Estimates, from a fitted model

# ML-estimated mean atomic volume [Å³]; ML-estimated modulus of compression [gigapascals]; ML-estimated highest zone-centre phonon frequency [cm⁻¹]
Ce0.3Nd0.7 is 34.2 29.0 136
KNa2Sb3O9 (P-1) is 13.94 77 803
Ru3C9Se2O9 is 17.72 14.7 1964
NaCd2BrO2 is 17.49 60 495
Y3B2Pt2As3 is 17.73 127 642
C5H6O7Sc is 10.38 19.0 3150
Ti0.7V0.3S is 14.81 123 387
Cs5Ga3O7 is 20.7 47.2 689
P3H10FeO14 is 9.61 34.8 3235
NaYH2P2CO7 (P2_1/c) is 11.86 51 2235
Cr3O4 is 9.74 214 657
Co2WSeO7 (P2_1) is 12.60 74 954
Ba2Nb2Zn3O10 is 13.34 117 814
Ca3LiHf3F20 is 14.96 51 650
Cd6SiO8 is 12.82 142 686
NaCaF5 is 13.98 31.9 558
Y10Hf2Ge7 is 23.7 82 213
EuMnPO is 17.35 73 478
VPbF7 is 13.44 38.9 756
Y2GeP is 23.1 86 303
BiCN2F is 13.53 70 1733
Mn3Cu0.83Co0.17N0.93 is 11.99 127 580
CaHf(BTe3)2 is 28.2 29.6 648
Co6Cu5Ge is 11.50 176 295
H6PbC5N2O6 (P-1) is 10.48 20.4 3247
Zn3Si4H14Se5S10 is 18.42 15.1 2364
Ba(GdS2)2 is 25.5 63 313
K3Li3Co2F12 is 13.23 43.9 594
Mg2Ta2O6F is 11.32 168 867
MnNbCu4BiS6 is 19.49 60 395
Fe2GeO4F2 is 11.27 115 850
TeGe2O6 (C2/m) is 12.53 86 825